A fitted model's guesses for real and hypothetical materials.

Compound; Functional; Unrelaxed work of separation W_sep [J/m2]
TiS2/monolayer MoSi2N4 contact; ML-r2SCAN+rVV10; 0.3
Ru (11-20)/monolayer BiOBr contact; ML-r2SCAN+rVV10; 0.8